Calculated results with some random noise added

approximate DFT-r2SCAN gives Ar migration by the interstitial mechanism in ZnTe (F-43m) (zinc-blende, charge 0) a ΔE_m for 3D migration of 0.38 eV.

approximate DFT-HSE06 predicts that K diffusing interstitially in YOF (R-3m) (rhombohedral, q=+1) has a migration energy for two-dimensional diffusion in the (0 0 1) plane of 2.06 eV.

approximate DFT-HSE06 predicts that Sb migration by the vacancy mechanism in Si (Fd-3m) (diamond-cubic, on Si's site, paired with a vacancy of Si, charge +1) has a ΔE_m for 3D migration of 1.25 eV.

approximate DFT-HSE06 gives Zn migration by the interstitial mechanism in TiO2 (P42/mnm) (rutile, charge +2) a migration energy barrier along the [0 0 1] direction of 0.11 eV.

approximate DFT-r2SCAN predicts that Ga migration by the interstitial mechanism in BN (P63/mmc) (hexagonal, charge +1) has a migration energy for two-dimensional diffusion in the (0 0 1) plane of 0.02 eV.

approximate DFT-r2SCAN predicts that Cu diffusing interstitially in ordered In0.5Ga0.5As (P-4m2) (ordered zinc-blende, q=+1) (remark: The lowest form's or the saddle's largest moves, in the smaller cell and then in HSE06, add up to over 0.8 Å, so HSE06's value is less sure) has a migration energy for two-dimensional diffusion in the (0 0 1) plane of 0.99 eV.

approximate DFT-r2SCAN gives O diffusing interstitially in SiC (P6_3mc) (4H, q=0) a migration energy for two-dimensional diffusion in the (0 0 1) plane of 3.02 eV.

approximate DFT-r2SCAN predicts that F diffusing interstitially in ZrO2 (P2_1/c) (monoclinic, q=-1) (remark: The lowest form's or the saddle's largest moves, in the smaller cell and then in HSE06, add up to over 0.8 Å, so HSE06's value is less sure) has a migration energy for two-dimensional diffusion in the (1 0 0) plane of 1.36 eV.

approximate DFT-HSE06 gives Cu diffusing interstitially in BeO (P6_3mc) (wurtzite, q=+1) a migration energy for two-dimensional diffusion in the (0 0 1) plane of 0.71 eV.

approximate DFT-r2SCAN predicts that P diffusing interstitially in GaAs (F-43m) (zinc-blende, q=+1) has a ΔE_m for 3D migration of 0.95 eV.

approximate DFT-HSE06 gives Ag diffusing interstitially in ordered Hf0.5Zr0.5O2 (Pc) (ordered ferroelectric, q=+2, unpaired electrons: 1) a migration energy barrier along the [1 0 0] direction of 1.48 eV.

approximate DFT-r2SCAN predicts that Fe diffusing interstitially in MgO (Fm-3m) (rock-salt, q=0, unpaired electrons: 2) has a ΔE_m for 3D migration of 0.51 eV.

approximate DFT-HSE06 gives As diffusing interstitially in Ge (Fd-3m) (diamond-cubic, q=+1) a ΔE_m for 3D migration of 0.36 eV.

approximate DFT-r2SCAN predicts that migration of the Si_Ta–V_Ta pair in Ta (Im-3m) (bcc) has a ΔE_m for 3D migration of 1.25 eV.

approximate DFT-HSE06 gives N diffusing interstitially in CdTe (F-43m) (zinc-blende, q=+1, unpaired electrons: 2) a ΔE_m for 3D migration of 0.96 eV.

approximate DFT-r2SCAN gives migration of the Cl_O–V_O pair in Al2O3 (R-3c) (corundum, q=+1) (remark: At the highest saddle the closed shell isn't the lowest electronic state) a migration energy for two-dimensional diffusion in the (0 0 1) plane of 5.1 eV.